Estimated by a model fitted to DFT

film of TiAl(110) [P4/mmm] on BaMoO3(100) [Pm-3m]
functional: ML-estimated r2SCAN+rVV10
ideal work of separation: 3.56 J/m2

film of TbMg(110) [Pm-3m] on W(110) [Im-3m]
functional: ML-estimated r2SCAN+rVV10
ideal work of separation: 3.14 J/m2

film of CdP2(110) [Pna2_1] on ScTaO4(110) [P2/c]
functional: ML-estimated r2SCAN+rVV10
ideal work of separation: 0.69 J/m2

F-43m BeTe(110) on Pnma NdScO3(001)
functional: ML-estimated r2SCAN+rVV10
ideal work of separation: 1.74 J/m2

film of Al4C3(0001) [R-3m] on BaTiO3(100) [P4mm]
functional: ML-estimated r2SCAN+rVV10
ideal work of separation: 1.76 J/m2

Ir(001) on AlF3(10−10) (rhombohedral trifluoride structure)
functional: ML-estimated r2SCAN+rVV10
remark: this method failed a lab check: a work of adhesion's change between two substrates
ideal work of separation: 0.28 J/m2

Im-3m V(110) on Pnma LaBO3(100)
functional: ML-estimated r2SCAN+rVV10
remark: this method failed a lab check: work of separation
ideal work of separation: 1.75 J/m2

film of Bi2Se3(0001) [R-3m] on Sr3SiO5(101) [P4/ncc]
functional: ML-estimated r2SCAN+rVV10
ideal work of separation: 0.58 J/m2

film of Ca2Sn(100) [Pnma] on BN(0001) [P6_3/mmc]
functional: ML-estimated r2SCAN+rVV10
ideal work of separation: 0.36 J/m2

film of VB(010) [Cmcm] on CaMg2As2(10-11) [P-3m1]
functional: ML-estimated r2SCAN+rVV10
remark: this method failed a lab check: work of separation
ideal work of separation: 1.76 J/m2

Fd-3m YPt2(110) on I4/m Zr5Te4(100)
functional: ML-estimated r2SCAN+rVV10
ideal work of separation: 1.4 J/m2

film of CoSn2(101) [I4/mcm] on AgCuS(100) [Cmcm]
functional: ML-estimated r2SCAN+rVV10
remark: this method failed a lab check: work of separation
ideal work of separation: 1 J/m2

NiAl(110) on top of Y2SiO5(001) (X2 oxyorthosilicate structure)
functional: ML-estimated r2SCAN+rVV10
remark: this method failed a lab check: a work of adhesion's change between two substrates
ideal work of separation: 1.08 J/m2

Y(0001) on top of Y-terminated YB2(0001) (aluminium diboride structure)
functional: ML-estimated r2SCAN+rVV10
remark: this method has passed no lab check, and failed one on pairs that react
ideal work of separation: 1.92 J/m2

film of Cu3Al(021) [Pmmn] on Mg2NF(100) [I4_1/amd]
functional: ML-estimated r2SCAN+rVV10
remark: this method failed a lab check: work of separation
ideal work of separation: 1.51 J/m2

film of HfTe3(001) [P2_1/m] on Ba3As2O8(01-12) [R-3m]
functional: ML-estimated r2SCAN+rVV10
remark: this method failed a lab check: work of separation
ideal work of separation: 0.38 J/m2

film of Ni(111) [Fm-3m] on FeSe2(001) [Pnnm]
functional: ML-estimated r2SCAN+rVV10
remark: this method failed a lab check: work of separation
ideal work of separation: 2.6 J/m2

Ce(111) on top of W2C(111) (ζ-Fe2N structure)
functional: ML-estimated r2SCAN+rVV10
remark: this method has passed no lab check, and failed one on pairs that react
ideal work of separation: 3.69 J/m2

P63/mmc Co(10-10) on R-3 CaPtF6(01-12)
functional: ML-estimated r2SCAN+rVV10
remark: this method failed a lab check: work of separation
ideal work of separation: 1.09 J/m2

film of MgS(100) [Fm-3m] on PdSe2(001) [Pbca]
functional: ML-estimated r2SCAN+rVV10
ideal work of separation: 0.31 J/m2

I4/mcm Ta2B(001) on Fd-3m Co3O4(100)
functional: ML-estimated r2SCAN+rVV10
remark: this method failed a lab check: work of separation
ideal work of separation: 5.57 J/m2

film of Rb2CaH4(001) [I4/mmm] on LaBO3(101) [Pnma]
functional: ML-estimated r2SCAN+rVV10
ideal work of separation: 0.4 J/m2

film of PaIr3(100) [Pm-3m] on YSF(10-10) [P6_3/mmc]
functional: ML-estimated r2SCAN+rVV10
remark: this method failed a lab check: work of separation
ideal work of separation: 1.58 J/m2

film of Pt2Si(101) [I4/mmm] on KYS2(0001) [R-3m]
functional: ML-estimated r2SCAN+rVV10
remark: this method failed a lab check: work of separation
ideal work of separation: 0.48 J/m2